{"compound": "YCo₂Ge₂(103)", "space_group": "I4/mmm", "method": "ML-r2SCAN meta-GGA", "work function [eV]": 4.23}
{"compound": "La₃Pt₂Ge₄(001)", "space_group": "C2/m", "method": "ML-r2SCAN meta-GGA", "work function [eV]": 3.47}
{"compound": "BaAu4Zn6", "space_group": "P-6m2", "system": "(11-22) surface", "method": "ML-r2SCAN meta-GGA", "work function [eV]": 3.65}
{"compound": "Lu5Ti6", "space_group": "Cmmm", "system": "(111) surface", "method": "ML-r2SCAN meta-GGA", "work function [eV]": 3.32}